crystal, space group, system, method, E_f (close antisite pair) [eV]
cubic Fe3Sc, Pm-3m, "paired Fe-on-Sc and Sc-on-Fe antisites, charge: 0", ML-r2SCAN, 1.5
Th3Au3Pb4, I-43d, "Au and Pb on each other's sites, charge: 0", ML-r2SCAN, 1.4
NaLa(SeO4)2, P-1, "La and Na on each other's sites, charge: 0", ML-r2SCAN, 1.0
corundum-type Mg4Nb2O9, -, "paired Mg-on-Nb and Nb-on-Mg antisites, charge: 0", ML-r2SCAN, 1.8
rhombohedral MgTaZnInO6, R3, "paired Ta-on-Mg and Mg-on-Ta antisites, charge: 0", ML-r2SCAN, 1.0
tetragonal NbGe, I41md, "paired Nb-on-Ge and Ge-on-Nb antisites, charge: 0", ML-r2SCAN, 4.0
rhombohedral ordered ScTe1.5Se10.5As7, R-3m, "paired As-on-Se and Se-on-As antisites, charge: 0", ML-r2SCAN+rVV10, 0.8
orthorhombic Al2Si3, Pbcn, "paired Si-on-Al and Al-on-Si antisites, charge: 0", ML-r2SCAN, 1.0
CaPd2, Fd-3m, "Ca and Pd on each other's sites, charge: 0", ML-r2SCAN, 2.4
Mg2Fe2O5, Pnma, "Mg and Fe on each other's sites, charge: 0", ML-r2SCAN+U, 0.6
monoclinic Ba2N2I, C2/c, "paired I-on-Ba and Ba-on-I antisites, charge: 0", ML-r2SCAN, 4.5
orthorhombic Zr3Zn3Al, Imm2, "paired Zn-on-Al and Al-on-Zn antisites, charge: 0", ML-r2SCAN, 0.1
Ba3ZnSi4Au2Se13, C2/m, "Au and Zn on each other's sites, charge: 0", ML-r2SCAN, 1.0
tetragonal SbS, P42/m, "paired Sb-on-S and S-on-Sb antisites, charge: 0", ML-r2SCAN, 1.6
monoclinic CrGaO4, C2/c, "paired Ga-on-Cr and Cr-on-Ga antisites, charge: 0", ML-r2SCAN, 1.3
Sr2TiRuO6, C2/m, "Ti and Sr on each other's sites, charge: 0", ML-r2SCAN, 4.6
rhombohedral Tl6MoO12, R-3, "paired Tl-on-Mo and Mo-on-Tl antisites, charge: 0", ML-r2SCAN, 1.4
orthorhombic Pd2Au3In3, Pbam, "paired In-on-Au and Au-on-In antisites, charge: 0", ML-r2SCAN, 0.4
WOsBe, Pnma, "W and Os on each other's sites, charge: 0", ML-r2SCAN, 0.5
AlSi29C29N, Cm, "Si and Al on each other's sites, charge: 0", ML-r2SCAN+rVV10, 0.1
cubic Ta4Ru7As6, Im-3m, "paired As-on-Ru and Ru-on-As antisites, charge: 0", ML-r2SCAN, 2.6
cubic ordered AlP0.25As0.75, P-43m, "paired As-on-P and P-on-As antisites, charge: 0", ML-r2SCAN+rVV10, -0.1
Ru2TiSn, Fm-3m, "Sn and Ti on each other's sites, charge: 0", ML-r2SCAN, 1.5
orthorhombic Mg2Zn, Pnma, "paired Zn-on-Mg and Mg-on-Zn antisites, charge: 0", ML-r2SCAN, 0.6